{"compound": "amorphous Sb4S69Te27", "method": "ML-r²SCAN+rVV10", "remark": "a learned potential made the glass", "Young's modulus [GPa]": 14}
{"compound": "Al(001)/Sr-terminated SrSnO3(010)", "method": "ML-r²SCAN+rVV10 with HSE06 band edges", "electron barrier [eV]": -0.2}